monoclinic Al2Ag2Te3Se (#5), selenium-on-aluminum antisite (Se_Al) by ML-r2SCAN+rVV10 with HSE06 band edges (remark: further charges may be stable) → (0/-) defect level above the top of the valence band 0.77 eV
tetragonal zinc indium telluride (#82), tellurium self-interstitial (Te_i) by ML-HSE06 (remark: further charges may be stable) → (0/-) defect level above the top of the valence band 1.55 eV
monoclinic CdCu2GeTeSe3 (#8), vacancy on the cadmium sublattice (V_Cd) by ML-r2SCAN+rVV10 with HSE06 band edges (remark: further charges may be stable) → (0/-) defect level above the top of the valence band 0.02 eV
scheelite-type calcium selenate, hydrogen substituting for oxygen (H_O) by ML-r2SCAN with HSE06 band edges (remark: further charges may be stable) → (0/-) defect level above the top of the valence band 3.15 eV
YSbSe3 (P21/m), Rh on Y's site by ML-r2SCAN+rVV10 with HSE06 band edges (remark: further charges may be stable) → (0/-) defect level above the top of the valence band 0.55 eV
tetragonal WScMnO6 (#102), aluminum substituting for manganese (Al_Mn) by ML-HSE06 (remark: further charges may be stable) → (0/-) defect level above the top of the valence band 0.75 eV
monoclinic Ca5Si2N6 (#12), lithium substituting for calcium (Li_Ca) by ML-r2SCAN with HSE06 band edges (remark: further charges may be stable) → (0/-) defect level above the top of the valence band 0.52 eV
CaMgMo6S8 (P1), N on S's site by ML-r2SCAN+rVV10 with HSE06 band edges (remark: further charges may be stable) → (0/-) defect level above the top of the valence band 0.31 eV
SnS2 (P63mc), N on S's site by ML-HSE06 (remark: further charges may be stable) → (0/-) defect level above the top of the valence band 1.39 eV
hexagonal zinc selenide (#186), nitrogen substituting for selenium (N_Se) by ML-r2SCAN+rVV10 with HSE06 band edges (remark: further charges may be stable) → (0/-) defect level above the top of the valence band 0.09 eV
tetragonal Ga2SiS (#122), silicon-on-sulfur antisite (Si_S) by ML-r2SCAN with HSE06 band edges (remark: further charges may be stable) → (0/-) defect level above the top of the valence band 0.39 eV
orthorhombic silver aluminum telluride (#21), tellurium-on-aluminum antisite (Te_Al) by ML-r2SCAN with HSE06 band edges (remark: further charges may be stable) → (0/-) defect level above the top of the valence band 0.86 eV
trigonal Hf2N2S (#164), silicon substituting for hafnium (Si_Hf) by ML-r2SCAN with HSE06 band edges (remark: further charges may be stable) → (0/-) defect level above the top of the valence band 2.01 eV
ZrTiS6 (Pm), Cl on S's site by ML-DD-RSH-CAM (remark: further charges may be stable) → (0/-) defect level above the top of the valence band 1.33 eV
cubic NbTmBa2O6 (#225), calcium substituting for thulium (Ca_Tm) by ML-r2SCAN with HSE06 band edges (remark: further charges may be stable; 4f levels left out) → (0/-) defect level above the top of the valence band 0.64 eV
orthorhombic scandium(III) selenide (#60), scandium self-interstitial (Sc_i) by ML-r2SCAN with HSE06 band edges (remark: further charges may be stable) → (0/-) defect level above the top of the valence band 1.98 eV
tetragonal Hf2Y2O5Se2 (#139), zirconium substituting for yttrium (Zr_Y) by ML-r2SCAN with HSE06 band edges (remark: further charges may be stable) → (0/-) defect level above the top of the valence band 2.97 eV
MgIn2C2 (P-3m1), Mg on In's site by ML-DD-RSH-CAM (remark: further charges may be stable) → (0/-) defect level above the top of the valence band 0.05 eV
SrHfO3 (Pnma), Sb on Hf's site by ML-DD-RSH-CAM (remark: further charges may be stable) → (0/-) defect level above the top of the valence band 5.11 eV
RbCuC2 (P4/mmm), Al on C's site by ML-r2SCAN with HSE06 band edges (remark: further charges may be stable) → (0/-) defect level above the top of the valence band 2.05 eV
Li3BS3 (Pnma), Mo on B's site by ML-DD-RSH-CAM (remark: further charges may be stable) → (0/-) defect level above the top of the valence band 4.22 eV
Bi6HfO8(PO4)2 (C2), Ge on Bi's site by ML-r2SCAN with HSE06 band edges (remark: further charges may be stable) → (0/-) defect level above the top of the valence band 2.10 eV
monoclinic ScLaSe3 (#12), magnesium substituting for scandium (Mg_Sc) by ML-HSE06 (remark: further charges may be stable) → (0/-) defect level above the top of the valence band 0.01 eV
Sr3SiGeO7 (P42), Ge vacancy by ML-HSE06 (remark: further charges may be stable) → (0/-) defect level above the top of the valence band 2.19 eV
Mg2SnS4 (Pnma), Sn on S's site by ML-HSE06 (remark: further charges may be stable) → (0/-) defect level above the top of the valence band 2.57 eV
Mg2Ga4B3AsSe6S4 (R-3m), S vacancy by ML-r2SCAN with HSE06 band edges (remark: further charges may be stable) → (0/-) defect level above the top of the valence band 1.49 eV
SmEr3S6 (P21/m), O on S's site by ML-r2SCAN+rVV10 with HSE06 band edges (remark: further charges may be stable; 4f levels left out) → (0/-) defect level above the top of the valence band 2.29 eV
cubic aluminum nitride (#216), magnesium substituting for aluminum (Mg_Al) by ML-HSE06 (remark: further charges may be stable) → (0/-) defect level above the top of the valence band 0.84 eV
NbPtIn (F-43m), interstitial In by ML-HSE06 (remark: further charges may be stable) → (0/-) defect level above the top of the valence band 1.02 eV
tetragonal CdSb2O6 (#136), vacancy on the antimony sublattice (V_Sb) by ML-r2SCAN with HSE06 band edges (remark: further charges may be stable) → (0/-) defect level above the top of the valence band 1.73 eV
AgIn2RuH7 (P63/mmc), H vacancy by ML-r2SCAN with HSE06 band edges (remark: further charges may be stable) → (0/-) defect level above the top of the valence band 1.58 eV